Machine-learning estimates, not calculations

| compound | space group | system | theory | remark | result |
|---|---|---|---|---|---|
| HfZrO4 | Pc | Ta occupying one Hf site in the first coordination shell of substitutional W on the Hf site, an ordered alloy | ML-HSE06 | shallow levels aren't counted | ε(-3/-4) referenced to the valence band edge 5.36 eV |
| monoclinic HfO2 | P21/c | complex of the N-on-O substitution and N occupying one O site at nearest-neighbour separation | estimated HSE06 | shallow levels aren't counted | transition level above valence band (+4/+3) 1.28 eV |
| diamond cubic Si | Fd-3m | Ag on Si's site next to interstitial Fe | estimated HSE06 | shallow levels aren't counted | transition level above valence band (+1/0) 0.53 eV |
| cubic CeO2 | - | Sr-on-Ce substitution next to Ge on the Ce sublattice | estimated HSE06 | shallow levels aren't counted | ε(+1/0) referenced to the valence band edge 0.61 eV |
| α-quartz SiO2 | - | 1NN complex of substitutional Y on the Si site with Li at an interstitial site | ML-estimated HSE06 | shallow levels aren't counted | transition level for +2/+1 relative to the VBM 0.17 eV |
| bulk hexagonal BN | - | Be on B's site next to Sn on B's site | estimated HSE06 | shallow levels aren't counted | transition level for +1/0 relative to the VBM 0.34 eV |
| wurtzite GaN | P63mc | nearest-neighbour pair of the C_N substitutional defect and an interstitial C atom | ML-predicted HSE06 | shallow levels aren't counted | transition level above valence band (0/-1) 2.7 eV |
| theta-Al2O3 | - | one C atom in an interstitial position and Ba at a site normally held by Al side by side | estimated HSE06 | shallow levels aren't counted | transition level for +2/+1 relative to the VBM 1.05 eV |
| beta-Si3N4 | - | As_N-Se_N pair | ML-estimated HSE06 | shallow levels aren't counted | +1/-1 ionization level above the VBM 4.47 eV |
| 4H-SiC | P63mc | P atom occupying a C site next to interstitial Li | ML-predicted HSE06 | shallow levels aren't counted | energy of the +2/0 transition above the valence band top 2.51 eV |